Estimated by a model fitted to DFT

Compound & Space group & Case & Functional & Result \\
\hline
GaN & P63mc & interstitial Sn atoms [0], wurtzite & ML-r2SCAN & migration barrier 1.23 eV \\
GaSb & F-43m & interstitial N atoms, q = +1, zinc-blende & ML-predicted HSE06 & energy barrier for diffusion (excluding formation) 0.89 eV \\
AlN & P63mc & interstitial Mo atom, q = +1, wurtzite & ML-predicted r2SCAN & diffusion barrier 1.96 eV \\
bulk 2H-WSe2 & - & In interstitial carrying total charge +1 & ML-HSE06 & migration barrier 1.55 eV \\
SiC & F-43m & N_C–V_C pair in charge state -2, 3C & ML-estimated r2SCAN & rate-limiting migration barrier 3.94 eV \\
bixbyite Sc2O3 & - & +2 state of diffusing Zr interstitials & ML-estimated HSE06 & energy barrier for diffusion (excluding formation) 2.23 eV \\
BN & P63/mmc & Co interstitial with charge 0, hexagonal & ML-r2SCAN & migration barrier 0.1 eV \\
Si3N4 & P63/m & Pt migration by the interstitial mechanism, β-phase, charge +2 & ML-estimated HSE06 & migration barrier 0.75 eV \\
TiO2 & P42/mnm & H in interstitial configuration carrying total charge -1, rutile & estimated r2SCAN & hopping barrier for long-range diffusion 0.69 eV \\
ZrO2 & P42/nmc & La interstitial carrying total charge +3, tetragonal & estimated r2SCAN & migration barrier 1.92 eV \\
MgO & Fm-3m & interstitial C atom carrying total charge -2, rock-salt & ML-r2SCAN & rate-limiting migration barrier 2.24 eV \\
HfO2 & Pca21 & I on O moving with a neighbouring V_O in the +3 charge state, polar orthorhombic & ML-predicted HSE06 & kinetic barrier to long-range diffusion 2.24 eV \\
C & - & As in interstitial configuration in charge state -1, diamond-cubic & ML-estimated r2SCAN & migration energy 5 eV \\
Al2O3 & R-3c & migration of interstitial Fe, corundum, charge 0 & estimated r2SCAN & long-range migration barrier 2.04 eV \\
Ge & Fd-3m & interstitial Cr diffusion, diamond-cubic, charge +3 & estimated r2SCAN & migration barrier 0.91 eV \\
SiGe & F-43m & interstitial Mn diffusion, ordered zinc-blende, charge +2 & ML-estimated HSE06 & migration energy 0.71 eV \\
AlAs & F-43m & vacancy-mediated Zr diffusion, zinc-blende, on Al's site, paired with a vacancy of Al, charge -2 & surrogate r2SCAN & rate-limiting migration barrier 1.96 eV \\
CaF2 & Fm-3m & interstitial Sb atoms carrying total charge -1, fluorite-type & ML-r2SCAN & migration energy 0.77 eV \\
LiTaO3 & - & diffusing Si interstitials [0], rhombohedral & estimated r2SCAN & activation energy for migration 1.06 eV \\
ZnS & F-43m & silicon hopping via vacancies, zinc-blende, on Zn's site, paired with a vacancy of Zn, charge 0 & surrogate r2SCAN & energy barrier for diffusion (excluding formation) 1.94 eV \\
TaN & P-6m2 & Be(Ta) diffusing via V(Ta), WC-type & surrogate r2SCAN & long-range migration barrier 3.05 eV \\
Y3Al5O12 & Ia-3d & Fe interstitial with charge +1, garnet & surrogate HSE06 & hopping barrier for long-range diffusion 0.51 eV \\
Y2O3 & Ia-3 & interstitial phosphorus diffusion, bixbyite, charge +5 & estimated r2SCAN & migration barrier 2.75 eV \\
BeO & P63mc & interstitial Cr in the +2 charge state, wurtzite & ML-predicted r2SCAN & migration barrier 1.77 eV \\